1. cubic HgRb2Se (Fm-3m): ML-r²SCAN+rVV10 hole effective mass mh* 1.25 m_0
2. BaCaPBr (R3m): ML-r²SCAN+rVV10 hole effective mass mh* 4.1 m_0
3. KTlCeSe3 (P21/m): ML-r²SCAN+rVV10 hole effective mass mh* 2.22 m_0
4. monoclinic ReCs2Br4H2 (C2/m): ML-r²SCAN+rVV10 hole effective mass mh* 7.3 m_0
5. monoclinic InK2Te2P2S11 (C2/m): ML-r²SCAN+rVV10 hole effective mass mh* 2.96 m_0
6. MgH38C28S2O10 (P31): ML-r²SCAN+rVV10 hole effective mass mh* 14.3 m_0
7. trigonal WPdBaO6 (P312): ML-r2SCAN hole effective mass mh* 2.56 m_0
8. monoclinic InV2Ba4Cs2F24 (P21): ML-r²SCAN+U hole effective mass mh* 21.4 m_0
9. NaFeGa4O8 (Pm): ML-r²SCAN+U hole effective mass mh* 6.2 m_0
10. tetragonal Cr4Al9B3O30 (P4): ML-r²SCAN+U hole effective mass mh* 5.4 m_0
11. orthorhombic Ba2GeTe4 (Ama2): ML-r²SCAN+rVV10 hole effective mass mh* 0.86 m_0
12. scheelite ErAsO4: ML-r2SCAN hole effective mass mh* 4.4 m_0